Estimates for ideal, clean interfaces

## fcc Al (111)/rhombohedral AgInO2 (01-12) stack
ML-predicted r²SCAN+rVV10 results
remark: this method failed a lab check: work of separation
ideal work of separation (W_sep): 1.67 J/m²

## brownmillerite-type Ca2Al2O5 (010)/Ruddlesden-Popper Ba2ZrS4 (001) stack
ML-predicted r²SCAN+rVV10 results
ideal work of separation (W_sep): 1.02 J/m²

## cubic YMg (110)/CrB-type TaB (111) stack
ML-predicted r²SCAN+rVV10 results
ideal work of separation (W_sep): 3.12 J/m²

## Fm-3m YP(100) on Fd-3m HfMo2(100)
ML-predicted r²SCAN+rVV10 results
ideal work of separation (W_sep): 2.43 J/m²

## cubic LaMg2 (111)/rutile RuO2 (110) stack
ML-predicted r²SCAN+rVV10 results
ideal work of separation (W_sep): 5.03 J/m²

## Pm-3m Pd3Sn(100) on P4/nmm PbClF(001)
ML-predicted r²SCAN+rVV10 results
remark: this method failed a lab check: work of separation
ideal work of separation (W_sep): 0.89 J/m²

## hexagonal Zn (0001)/tetragonal CuAl2 (110) stack
ML-predicted r²SCAN+rVV10 results
ideal work of separation (W_sep): 1.57 J/m²

## tetragonal WSi2 (110)/fcc Co (100) stack
ML-predicted r²SCAN+rVV10 results
ideal work of separation (W_sep): 4.43 J/m²

## cubic ScSb (100)/cubic ScPdSb (100) stack
ML-predicted r²SCAN+rVV10 results
remark: this method failed a lab check: work of separation
ideal work of separation (W_sep): 1.29 J/m²

## fcc Pd (110)/tetragonal BaTe2 (101) stack
ML-predicted r²SCAN+rVV10 results
remark: this method failed a lab check: work of separation
ideal work of separation (W_sep): 2.36 J/m²

## tetragonal MgH2 (110)/zinc-blende ZnTe (110) stack
ML-predicted r²SCAN+rVV10 results
ideal work of separation (W_sep): 0.71 J/m²

## CsCl-type PrCd (110)/CrB-type TaB (010) stack
ML-predicted r²SCAN+rVV10 results
ideal work of separation (W_sep): 3.47 J/m²

## cubic YH2 (110)/β-WP2 (021) stack
ML-predicted r²SCAN+rVV10 results
ideal work of separation (W_sep): 2.14 J/m²

## hexagonal Ta2GaC (0001)/cubic YB12 (111) stack
ML-predicted r²SCAN+rVV10 results
ideal work of separation (W_sep): 8.09 J/m²

## rhombohedral Bi4Se3 (0001)/cubic SrF2 (111) stack
ML-predicted r²SCAN+rVV10 results
remark: this method failed a lab check: work of separation
ideal work of separation (W_sep): 0.29 J/m²

## rutile IrO2 (110)/cubic AuZn (100) stack
ML-predicted r²SCAN+rVV10 results
ideal work of separation (W_sep): 3.27 J/m²

## α-Pa (101)/tetragonal TiGa3 (112) stack
ML-predicted r²SCAN+rVV10 results
ideal work of separation (W_sep): 3.09 J/m²

## tetragonal Ti5Si4 (001)/cubic Tl2PtCl6 (100) stack
ML-predicted r²SCAN+rVV10 results
remark: this method failed a lab check: work of separation
ideal work of separation (W_sep): 1.87 J/m²

## MAX-phase Zr2InN (0001)/tetragonal WSi2 (101) stack
ML-predicted r²SCAN+rVV10 results
ideal work of separation (W_sep): 4.22 J/m²

## cubic ScPt (110)/B20 PdGa (110) stack
ML-predicted r²SCAN+rVV10 results
ideal work of separation (W_sep): 2.71 J/m²

## trigonal Ti3O (0001)/trigonal Ni2In3 (10-10) stack
ML-predicted r²SCAN+rVV10 results
ideal work of separation (W_sep): 3.86 J/m²

## hexagonal MoN (11-20)/foordite SnNb2O6 (100) stack
ML-predicted r²SCAN+rVV10 results
remark: this method failed a lab check: work of separation
ideal work of separation (W_sep): 1.64 J/m²

## fcc Pt (111)/WC-type ZrTe (11-20) stack
ML-predicted r²SCAN+rVV10 results
ideal work of separation (W_sep): 3.28 J/m²

## I4/m Ti5Te4(110) on Immm Rb2PtS2(001)
ML-predicted r²SCAN+rVV10 results
remark: this method failed a lab check: work of separation
ideal work of separation (W_sep): 0.36 J/m²